Estimates, from a fitted model

# ML-estimated band gap [eV]; ML-estimated Debye temperature Θ_D [kelvin]; ML-estimated relative permittivity
GaP0.2Sb0.8 = 0.87, 290, 15
CsGaSn2S6 = 2.83, 210, 10
Cs2Sn(PGa3)2 = 0.88, 210, 18
Sc0.95Eu0.05PO4 [I4_1/amd, no. 141] = 6.97, 690, 10
NaFe5ZnO9 = 1.87, 510, 15
Mn2Os2O7 = 0.62, 440, 23
Nb2Bi2Sr0.99Ba0.01O9 = 3.68, 360, 68
Sn0.13In0.87Te4Bi2 = 0.32, 150, 140
Fe2HgC3.6Na4.4O8 = 2.73, 320, 7.0
K2La2Sb1.9As0.1S9 = 2.24, 220, 15
AgLuSeO = 2.10, 230, 22
AgAl5Se8 = 2.81, 250, 8
EuHgGe0.8As0.2Se4 = 1.91, 170, 16
Zn2SiSe4 [P2_1/m, no. 11] = 2.81, 250, 9
La0.9Ca2.1Te4 = 1.18, 200, 17
GaSnTe [R-3m, no. 166] = 0.89, 180, 13
CaV2ZnO7 = 2.65, 400, 11
Ge0.1Ba0.9S = 3.07, 240, 14
NaIn2AgSnS6 = 2.03, 220, 12
In2FeTe3.86Se0.14 = 0.90, 170, 14
CdBrCl = 5.03, 160, 9
AlBrO = 6.38, 320, 6.4
PPbO2F = 4.24, 230, 20
Ce2.9La0.1Cu0.81SnS7 = 1.94, 270, 15